Estimated by a model fitted to DFT

Zn(0001) on a baddeleyite-type HfO2(001) substrate by ML-predicted r2SCAN+rVV10 (remark: this method failed a lab check: a work of adhesion's change between two substrates) → work of separation 0.8 J/m²
TiSi2(021) [Cmcm] on top of Ga2AsP(112) [P-4m2] [zincblende (110)] by ML-predicted r2SCAN+rVV10 (remark: this method failed a lab check: work of separation) → work of separation 1.4 J/m²
Mo5Ge3(110) [I4/mcm] on top of SiO2(10-11) [P3221] by ML-predicted r2SCAN+rVV10 (remark: this method failed a lab check: work of separation) → work of separation 2.8 J/m²
Pnma NiGe(101) on Ibam SiSe2(010) by ML-predicted r2SCAN+rVV10 (remark: this method failed a lab check: work of separation) → work of separation 0.5 J/m²
Pm-3m ThTe(111) on Fm-3m Ca(100) by ML-predicted r2SCAN+rVV10 → work of separation 1.1 J/m²
R-3m HgIn(01-12) on P42/mnm MoO2(101) by ML-predicted r2SCAN+rVV10 → work of separation 1.2 J/m²
FeRh(110) [Pm-3m] on top of ThSe2(001) [Pnma] by ML-predicted r2SCAN+rVV10 (remark: this method failed a lab check: work of separation) → work of separation 1.7 J/m²
Pnma FeB(001) on P4/mmm TaRu(101) by ML-predicted r2SCAN+rVV10 → work of separation 4.2 J/m²
NbSe2(0001) [P63/mmc] on top of Ga(111) [Cmce] by ML-predicted r2SCAN+rVV10 → work of separation 1.1 J/m²
Ag2O3(010) [Fdd2] on top of CaMoO4(001) [I41/a] by ML-predicted r2SCAN+rVV10 → work of separation 1.1 J/m²
PtGe2(110) [Pnnm] on top of BaSe3(100) [P-421m] by ML-predicted r2SCAN+rVV10 (remark: this method failed a lab check: work of separation) → work of separation 0.8 J/m²
TaRu(111) [P4/mmm] on top of PtIn2(111) [Fm-3m] by ML-predicted r2SCAN+rVV10 → work of separation 3.7 J/m²
YPt2(111) [Fd-3m] on top of Ta2O5(100) [C2/c] by ML-predicted r2SCAN+rVV10 (remark: this method failed a lab check: work of separation) → work of separation 2.3 J/m²
W2C(010) [Pbcn] on top of Nb2AlC(0001) [P63/mmc] by ML-predicted r2SCAN+rVV10 → work of separation 5.5 J/m²
P4/mmm FePt(100) on P6/mmm ZrB2(10-11) by ML-predicted r2SCAN+rVV10 → work of separation 3.8 J/m²
Bi2Ru2O7(100) [Fd-3m] on top of Ni3Si(100) [Pm-3m] by ML-predicted r2SCAN+rVV10 → work of separation 2.5 J/m²
TmNiSb(110) [F-43m] on top of RbIO3(11-20) [R3m] by ML-predicted r2SCAN+rVV10 → work of separation 2.3 J/m²
Pb(001) on a KBr(110) substrate by ML-predicted r2SCAN+rVV10 (remark: this method failed a lab check: a work of adhesion's change between two substrates) → work of separation 0.3 J/m²
PtSn2(111) [Fm-3m] on top of TlSe(100) [I4/mcm] by ML-predicted r2SCAN+rVV10 (remark: this method failed a lab check: work of separation) → work of separation 0.7 J/m²
W5Si3(100) [I4/mcm] on top of CdAs2O6(10-10) [P-31m] by ML-predicted r2SCAN+rVV10 (remark: this method failed a lab check: work of separation) → work of separation 3 J/m²
TiAlN2(001) [P4/mmm] [rock salt (100)] on top of TaB(010) [Cmcm] by ML-predicted r2SCAN+rVV10 → work of separation 3.5 J/m²
Pnma Pt2Ge3(100) on I4/mmm Ba2PbO4(110) by ML-predicted r2SCAN+rVV10 (remark: this method failed a lab check: work of separation) → work of separation 1.6 J/m²
I4/mmm Bi2O2Te(103) on C2/m BaBiO3(10-1) by ML-predicted r2SCAN+rVV10 → work of separation 1.1 J/m²
R-3m Bi2Se3(0001) on F-43m AlAs(111)B by ML-predicted r2SCAN+rVV10 → work of separation 0.3 J/m²
Zr(0001) [P63/mmc] on top of SrMnO3(111) [Pm-3m] by ML-predicted r2SCAN+rVV10 (remark: this method failed a lab check: work of separation) → work of separation 4.6 J/m²
Li(111) [Im-3m] on top of NbB(001) [Cmcm] by ML-predicted r2SCAN+rVV10 → work of separation 2.4 J/m²
TiAl(101) on a ZrC(110) substrate by ML-predicted r2SCAN+rVV10 (remark: this method has passed no lab check, and failed one on pairs that react) → work of separation 3.9 J/m²
Pm-3m TbZn(110) on Fm-3m Cu(100) by ML-predicted r2SCAN+rVV10 → work of separation 2.8 J/m²
YSi2(001) [I41/amd] on top of BaO2(001) [I4/mmm] by ML-predicted r2SCAN+rVV10 (remark: this method failed a lab check: work of separation) → work of separation 5.3 J/m²
VNi3(101) [I4/mmm] on top of Co2B(101) [I4/mcm] by ML-predicted r2SCAN+rVV10 → work of separation 5.5 J/m²
CoAl2O4(110) [Fd-3m] on top of CuGaSe2(110) [I-42d] by ML-predicted r2SCAN+rVV10 → work of separation 1.1 J/m²
Cr(111) [Im-3m] on top of Al(100) [Fm-3m] by ML-predicted r2SCAN+rVV10 → work of separation 3.4 J/m²